SiO₂/HfO₂ (amorphous, oxide dipole layer with Li/Mg = 75/25) | ML-r2SCAN (remark: a learned potential made the glass; this method failed a lab check; the HfO2 is largely crystalline) | threshold shift -0.75 V
SiO₂/HfO₂ (amorphous, oxide dipole layer with Ca/Na = 50/50) | ML-r2SCAN (remark: a learned potential made the glass; this method failed a lab check; the HfO2 is largely crystalline) | threshold shift -1.26 V
SiO₂/HfO₂ (amorphous, oxide dipole layer with Ce/Nb = 50/50) | ML-r2SCAN (remark: a learned potential made the glass; this method failed a lab check; the HfO2 is largely crystalline) | threshold shift -0.44 V
SiO₂/HfO₂ (amorphous, oxide dipole layer with Ca/Ta = 75/25) | ML-r2SCAN (remark: a learned potential made the glass; this method failed a lab check; the HfO2 is largely crystalline) | threshold shift -0.70 V
SiO₂/HfO₂ (amorphous, oxide dipole layer with Rb/Lu = 75/25) | ML-r2SCAN (remark: a learned potential made the glass; this method failed a lab check; the HfO2 is largely crystalline) | threshold shift -1.69 V
SiO₂/HfO₂ (amorphous, oxide dipole layer with Ba/U = 75/25) | ML-r2SCAN (remark: a learned potential made the glass; this method failed a lab check; the HfO2 is largely crystalline) | threshold shift -0.91 V
SiO₂/HfO₂ (amorphous, oxide dipole layer with Ce/Na = 75/25) | ML-r2SCAN (remark: a learned potential made the glass; this method failed a lab check; the HfO2 is largely crystalline) | threshold shift -0.71 V
amorphous SiO2/HfO2 with an oxide layer of 75% Y and 25% Gd | ML-r2SCAN (remark: a learned potential made the glass; this method failed a lab check; the HfO2 is largely crystalline) | threshold shift -0.41 V
SiO₂/HfO₂ (amorphous, oxide dipole layer with Ca/Ga = 75/25) | ML-r2SCAN (remark: a learned potential made the glass; this method failed a lab check; the HfO2 is largely crystalline) | threshold shift -0.66 V
amorphous SiO2/HfO2 with an oxide layer of Ga, at 10.9×10¹⁴ cations/cm² | ML-r2SCAN (remark: a learned potential made the glass; this method failed a lab check; the HfO2 is largely crystalline) | threshold shift 0.13 V
SiO₂/HfO₂ (amorphous, oxide dipole layer with Pa/Ga = 75/25) | ML-r2SCAN (remark: a learned potential made the glass; this method failed a lab check; the HfO2 is largely crystalline) | threshold shift -0.13 V
amorphous SiO2/HfO2 with an oxide layer of 75% Sr and 25% Pr | ML-r2SCAN (remark: a learned potential made the glass; this method failed a lab check; the HfO2 is largely crystalline) | threshold shift -1.05 V
SiO₂/HfO₂ (amorphous, oxide dipole layer with Ra/Ti = 75/25) | ML-r2SCAN (remark: a learned potential made the glass; this method failed a lab check; the HfO2 is largely crystalline) | threshold shift -0.93 V
SiO₂/HfO₂ (amorphous, oxide dipole layer with Ag/Nb = 50/50) | ML-r2SCAN (remark: a learned potential made the glass; this method failed a lab check; the HfO2 is largely crystalline) | threshold shift -0.64 V
SiO₂/HfO₂ (amorphous, oxide dipole layer with Rb/Po = 75/25) | ML-r2SCAN (remark: a learned potential made the glass; this method failed a lab check; the HfO2 is largely crystalline) | threshold shift -1.80 V
SiO₂/HfO₂ (amorphous, oxide dipole layer with Al/Te = 50/50) | ML-r2SCAN (remark: a learned potential made the glass; this method failed a lab check; the HfO2 is largely crystalline) | threshold shift -0.37 V
amorphous SiO2/HfO2 with an oxide layer of 75% Ti and 25% Eu | ML-r2SCAN (remark: a learned potential made the glass; this method failed a lab check; the HfO2 is largely crystalline) | threshold shift -0.14 V
amorphous SiO₂–HfO₂ dielectric stack whose thallium oxide interlayer contains 3.6×10¹⁴ cations per square centimetre | ML-r2SCAN (remark: a learned potential made the glass; this method failed a lab check; the HfO2 is largely crystalline) | threshold shift -1.16 V
amorphous SiO2/HfO2 with an oxide layer of 75% Th and 25% La | ML-r2SCAN (remark: a learned potential made the glass; this method failed a lab check; the HfO2 is largely crystalline) | threshold shift -0.46 V
SiO₂/HfO₂ (amorphous, oxide dipole layer with Ra/Th = 50/50) | ML-r2SCAN (remark: a learned potential made the glass; this method failed a lab check; the HfO2 is largely crystalline) | threshold shift -0.79 V
SiO₂/HfO₂ (amorphous, oxide dipole layer with Ho/In = 50/50) | ML-r2SCAN (remark: a learned potential made the glass; this method failed a lab check; the HfO2 is largely crystalline) | threshold shift -0.23 V
SiO₂/HfO₂ (amorphous, oxide dipole layer with Tc/Ce = 75/25) | ML-r2SCAN (remark: a learned potential made the glass; this method failed a lab check; the HfO2 is largely crystalline) | threshold shift -0.31 V
SiO₂/HfO₂ (amorphous, oxide dipole layer with Ti/Li = 75/25) | ML-r2SCAN (remark: a learned potential made the glass; this method failed a lab check; the HfO2 is largely crystalline) | threshold shift -0.41 V
SiO₂/HfO₂ (amorphous, oxide dipole layer with Tc/Dy = 50/50) | ML-r2SCAN (remark: a learned potential made the glass; this method failed a lab check; the HfO2 is largely crystalline) | threshold shift -0.27 V
amorphous SiO₂/HfO₂ with a dipole layer of Tm oxide | ML-r2SCAN (remark: a learned potential made the glass; this method failed a lab check; the HfO2 is largely crystalline) | threshold shift -0.24 V
amorphous SiO2/HfO2 with an oxide layer of 75% Ba and 25% Ti | ML-r2SCAN (remark: a learned potential made the glass; this method failed a lab check; the HfO2 is largely crystalline) | threshold shift -1.12 V
amorphous SiO2/HfO2 with an oxide layer of 50% La and 50% Zr, at 3.6×10¹⁴ cations/cm² | ML-r2SCAN (remark: a learned potential made the glass; this method failed a lab check; the HfO2 is largely crystalline) | threshold shift -0.40 V
SiO₂/HfO₂ (amorphous, oxide dipole layer with Ho/Sc = 50/50) | ML-r2SCAN (remark: a learned potential made the glass; this method failed a lab check; the HfO2 is largely crystalline) | threshold shift -0.25 V
SiO₂/HfO₂ (amorphous, oxide dipole layer with Te/P = 75/25) | ML-r2SCAN (remark: a learned potential made the glass; this method failed a lab check; the HfO2 is largely crystalline) | threshold shift -0.91 V
amorphous SiO2/HfO2 with an oxide layer of 75% Ga and 25% Gd | ML-r2SCAN (remark: a learned potential made the glass; this method failed a lab check; the HfO2 is largely crystalline) | threshold shift -0.06 V
SiO₂/HfO₂ (amorphous, oxide dipole layer with Al/Zr = 50/50) | ML-r2SCAN (remark: a learned potential made the glass; this method failed a lab check; the HfO2 is largely crystalline) | threshold shift 0.04 V